Machine-learning estimates for known or invented materials

Q: What does ML-r2SCAN+rVV10 give for bilayer HgPSe3 (remark: this method failed a lab check)?
A: The work of separation W_sep is 0.272 J m-2.

Q: What does ML-r2SCAN+rVV10 give for bilayer GePO3F (remark: this method failed a lab check)?
A: The work of separation W_sep is 0.277 J m-2.

Q: What does ML-r2SCAN+rVV10 give for bilayer Bi3Te2 (remark: this method failed a lab check)?
A: The work of separation W_sep is 0.346 J m-2.

Q: What does ML-r2SCAN+rVV10 give for bilayer LaBr2 (remark: this method failed a lab check)?
A: The work of separation W_sep is 0.201 J m-2.

Q: What does ML-r2SCAN+rVV10 give for bilayer PtI4 (remark: this method failed a lab check)?
A: The work of separation W_sep is 0.267 J m-2.

Task: estimate the ML-r2SCAN+rVV10 result for bilayer W3Se4 (remark: this method failed a lab check).
Answer: work of separation W_sep 0.367 J m-2

Task: estimate the ML-r2SCAN+rVV10 result for bilayer CrAgP2Se6 (remark: this method failed a lab check).
Answer: work of separation W_sep 0.262 J m-2

Q: What does ML-r2SCAN+rVV10 give for bilayer Nb5P2S4 (remark: this method failed a lab check)?
A: The work of separation W_sep is 0.396 J m-2.